## MoIr3 on a GaAs (001) substrate
ML-r2SCAN with HSE06 band edges results
remark: this method failed a lab check
n-SBH: 0.62 eV

## PtSi on 6H-SiC(000-1)
ML-r2SCAN with HSE06 band edges results
remark: this method failed a lab check
n-SBH: 1.24 eV

## Zr5Te4 on a Si (111) substrate
ML-r2SCAN with HSE06 band edges results
remark: this method failed a lab check
n-SBH: 0.38 eV

## Co2Si on a GaN (000-1) substrate
ML-r2SCAN with HSE06 band edges results
remark: this method failed a lab check
n-SBH: 0.90 eV

## Nb2AlC on an AlP (001) substrate
ML-r2SCAN with HSE06 band edges results
remark: this method failed a lab check
n-SBH: 0.44 eV

## ScGa2 on CdSe(0001)
ML-r2SCAN with HSE06 band edges results
remark: this method failed a lab check
n-SBH: -0.55 eV

## Pt2Sn3 on a GaN (10-10) substrate
ML-r2SCAN with HSE06 band edges results
remark: this method failed a lab check
n-SBH: 1.25 eV

## Mg2La on a ZnO (000-1) substrate
ML-r2SCAN with HSE06 band edges results
remark: this method failed a lab check
n-SBH: -0.16 eV